Estimates, from a fitted model

For each compound: ML-estimated enthalpy of formation [eV/atom]; ML-estimated thermal conductivity [W/(m K)]; ML-estimated bulk modulus [gigapascals]; ML-estimated volume per atom [Å³]; ML-estimated characteristic Debye temperature [kelvin]
YbIO, -2.8 2.67 40 23.3 190
Cs₃Eu₂Cl₇, -2.5 0.88 19 36.5 160
ZrAl₁.₂Ir₁.₈, -1.0 7.3 220 15.72 350
Fe₄C₃, 0.07 11.3 200 8.91 550
Pr₃Sn₃As₅, -0.9 6.3 68 25.0 240
RbMgI₃, -1.5 0.52 15 38.7 130
Ta3Al3B9C, -0.48 25.0 230 9.46 660
MgAgCl₃, -1.6 0.70 33 21.6 220
KH₂BrO₃, -0.77 0.90 19 14.74 240
CsCdAs₃Se₉, -0.33 0.60 18 29.2 150
Ba₂CrO₅, -2.7 1.72 55 17.00 290
SrCa₃O₄, -3.2 8.2 110 14.65 560
CoCl₃, -0.9 1.89 23 21.5 230
ZnWSe₄, -0.45 2.26 31 24.3 180
Y₄V, 0.01 3.23 47 28.7 230
Ge3Pd, -0.22 18.3 110 17.63 300
Li6Zr3ReO11, -2.8 2.30 110 10.19 540
Sb₀.₀₂Au₁.₉₈O₃, -0.06 10.0 100 13.03 260
KAs₃O₈, -1.6 4.06 56 13.31 390
P₀.₂Pb₀.₈S₂, -0.34 0.78 31 24.6 180
Cs₂Ti₀.₉₃Sn₀.₀₇I₆, -1.3 0.390 11 42.5 100
Rb2Pt3, -0.16 14.9 52 26.6 150
YYbO₃, -3.9 4.39 150 13.86 440
CuIr, 0.07 49.8 230 13.05 340